Q: What does ML-DFT (r2SCAN) give for an Y5Sn3/AlGaAs2(110) stack?
A: The interfacial energy is -0.68 J/m2.

Q: What does ML-DFT (r2SCAN) give for a tetragonal Dy5Hg2Sn(100) slab [I4/mcm]?
A: The work function φ is 3.41 eV.